Output of a DFT surrogate for known or invented materials (not first-principles results).

[ML-DFT-r2SCAN] monoclinic Mg2MnS4 [C2/m], V_Mg⁰ defect, in the magnesium-rich limit: change in net magnetisation = -0.06 μB
[ML-r2SCAN+rVV10] rhombohedral ordered SnSe0.5S0.5 [R3m], V_S⁰ defect, in the sulfur-rich limit: change in net magnetisation = -0.01 μB
[ML-r2SCAN+rVV10] orthorhombic Ga3Te4 [Pmn21], V_Ga⁰ defect, in the gallium-rich limit: change in net magnetisation = 0.03 μB
[ML-r2SCAN+U] triclinic MgFe2(SeO4)2 [P1], V_Mg⁰ defect, in the magnesium-rich limit: change in net magnetisation = 1.10 μB
[ML-DFT-r2SCAN] cubic Ba4Ir6O19 [I23], V_Ir⁰ defect, in the iridium-rich limit: change in net magnetisation = 2.03 μB
[ML-DFT-r2SCAN] W5B2C4 [P63/mmc], neutral B vacancy, B-rich: change in net magnetisation = 0.00 μB
[ML-DFT-r2SCAN] SrAl12 [I4/mmm], neutral Sr vacancy, Sr-rich: change in net magnetisation = 0.00 μB
[ML-r2SCAN+rVV10] In(TeO3)Cl [P21/c], neutral Te vacancy, Te-rich: change in net magnetisation = 0.01 μB
[ML-r2SCAN+U] monoclinic Cs7Ni5RuCl6F15 [Pc], V_Ru⁰ defect, in the ruthenium-rich limit: change in net magnetisation = 1.55 μB
[ML-DFT-r2SCAN] Mg3Co20Si6 [Fm-3m], neutral Co vacancy, Co-rich: change in net magnetisation = -0.53 μB
[ML-DFT-r2SCAN] rhombohedral Sc2(CrO4)3 [R-3c], V_Sc⁰ defect, in the scandium-rich limit: change in net magnetisation = 1.18 μB
[ML-DFT-r2SCAN] Cu2CdSnSe4 [I-42m], neutral Sn vacancy, Sn-rich: change in net magnetisation = 0.00 μB
[ML-DFT-r2SCAN] rhombohedral ordered Mg0.5Cd0.5S [R3m], V_S⁰ defect, in the sulfur-rich limit: change in net magnetisation = 0.00 μB
[ML-DFT-r2SCAN] rhombohedral Sc4Pt3Ag [R-3m], V_Ag⁰ defect, in the silver-rich limit: change in net magnetisation = 0.00 μB
[ML-DFT-r2SCAN] monoclinic Zn2Ag2Se2S [P21], V_Zn⁰ defect, in the zinc-rich limit: change in net magnetisation = 0.00 μB
[ML-r2SCAN+U] monoclinic In6O13 [C2/m], V_In⁰ defect, in the indium-rich limit: change in net magnetisation = 1.20 μB